Surrogate-model predictions for materials that may not exist.

* amorphous CaO-GeO$_2$-SiO$_2$ (molar ratio 38:32:30): ML-DFT-r2SCAN (remark: a learned potential made the glass) static dielectric constant ε$_0$ 8.6
* amorphous SiO$_2$-SrO-P$_2$O$_5$ (molar ratio 59.5:37.9:2.6): ML-DFT-r2SCAN (remark: a learned potential made the glass) static dielectric constant ε$_0$ 7.6
* amorphous HfO$_2$-Al$_2$O$_3$-Y$_2$O$_3$ (molar ratio 78:17.7:4.3): ML-DFT-r2SCAN (remark: a learned potential made the glass) static dielectric constant ε$_0$ 16.4
* amorphous Ta$_2$O$_5$-ZrO$_2$-HfO$_2$-SiO$_2$ (molar ratio 26.6:38:17.7:17.7): ML-DFT-r2SCAN (remark: a learned potential made the glass) static dielectric constant ε$_0$ 16.6
* amorphous SiO$_2$-B$_2$O$_3$-ZnO (molar ratio 65.5:21.2:13.3): ML-DFT-r2SCAN (remark: a learned potential made the glass) static dielectric constant ε$_0$ 4.28
* amorphous Si$_{0.77}$Ca$_{0.23}$O$_{1.4}$N$_{0.25}$: ML-DFT-r2SCAN (remark: a learned potential made the glass) static dielectric constant ε$_0$ 6.80
* amorphous Se$_{50}$Ge$_{27}$Si$_{23}$: ML-DFT-r2SCAN (remark: a learned potential made the glass) static dielectric constant ε$_0$ 11.8
* amorphous TeO$_2$-La$_2$O$_3$-Bi$_2$O$_3$-WO$_3$ (molar ratio 56.6:14.5:11.3:17.6): ML-DFT-r2SCAN (remark: a learned potential made the glass) static dielectric constant ε$_0$ 19.2
* amorphous Si$_{0.87}$Ca$_{0.13}$O$_{1.18}$N$_{0.46}$: ML-DFT-r2SCAN (remark: a learned potential made the glass) static dielectric constant ε$_0$ 6.38
* amorphous Si55Al45 oxynitride with 25% N: ML-DFT-r2SCAN (remark: a learned potential made the glass) static dielectric constant ε$_0$ 6.96
* amorphous Al$_2$O$_3$-TiO$_2$-B$_2$O$_3$ (molar ratio 55:33.3:11.7): ML-DFT-r2SCAN (remark: a learned potential made the glass) static dielectric constant ε$_0$ 10.4
* amorphous TeO$_2$-Nb$_2$O$_5$-In$_2$O$_3$ (molar ratio 76.5:18.5:4.9): ML-DFT-r2SCAN (remark: a learned potential made the glass) static dielectric constant ε$_0$ 24.0
* amorphous Hf45Ti40Y15 oxide: ML-DFT-r2SCAN (remark: a learned potential made the glass) static dielectric constant ε$_0$ 22.5
* amorphous ZrO$_2$-HfO$_2$-MgO (molar ratio 46:34:20): ML-DFT-r2SCAN (remark: a learned potential made the glass) static dielectric constant ε$_0$ 20.4
* amorphous Al$_2$O$_3$-B$_2$O$_3$ (molar ratio 85:15): ML-DFT-r2SCAN (remark: a learned potential made the glass) static dielectric constant ε$_0$ 7.8
* amorphous Hf$_{0.67}$Si$_{0.33}$O$_{0.78}$N$_{0.81}$: ML-DFT-r2SCAN (remark: a learned potential made the glass) static dielectric constant ε$_0$ 18.0
* amorphous Ge47Sn12Se41: ML-DFT-r2SCAN (remark: a learned potential made the glass) static dielectric constant ε$_0$ 27.5
* amorphous HfO$_2$-BaO (molar ratio 91:9): ML-DFT-r2SCAN (remark: a learned potential made the glass) static dielectric constant ε$_0$ 18.1
* amorphous Ge$_{29}$As$_{29}$Te$_{24}$Se$_{18}$: ML-DFT-r2SCAN (remark: a learned potential made the glass) static dielectric constant ε$_0$ 17.6
* amorphous Ga72Zn28 oxide: ML-DFT-r2SCAN (remark: a learned potential made the glass) static dielectric constant ε$_0$ 11.6
* amorphous Ta$_2$O$_5$-SiO$_2$-TiO$_2$-ZrO$_2$ (molar ratio 40.8:25.4:23.9:9.9): ML-DFT-r2SCAN (remark: a learned potential made the glass) static dielectric constant ε$_0$ 15.9
* amorphous Ni59Mg41 oxide: ML-DFT-r2SCAN (remark: a learned potential made the glass) static dielectric constant ε$_0$ 11.4
* amorphous SnO$_2$-WO$_3$-ZrO$_2$ (molar ratio 49:30:21): ML-DFT-r2SCAN (remark: a learned potential made the glass) static dielectric constant ε$_0$ 14.5
* amorphous Al$_2$O$_3$-Y$_2$O$_3$-WO$_3$ (molar ratio 47.7:39.3:13.1): ML-DFT-r2SCAN (remark: a learned potential made the glass) static dielectric constant ε$_0$ 13.5